* tetragonal intermetallic Pd2PtAl6 (space group I4/mcm): ML-r2SCAN predicted band gap 0.00 eV
* orthorhombic lithium orthothiosilicate (space group Pnma): ML-r2SCAN+rVV10 shear modulus 19.2 GPa
* monoclinic barium iron chromium oxide (Ba2FeCrO5) (space group Cm), (010) slab, from the bulk band edges: ML-HSE06 ionization energy 5.30 eV
* β-(Al0.75In0.25)2O3/β-AlGaO3 heterostructure (substrate: β-Al1.25In0.25Ga0.5O3(001)): an ML model of a dielectric-dependent hybrid + SOC (remark: this method failed a lab check) electron barrier from the first layer into the second 0.15 eV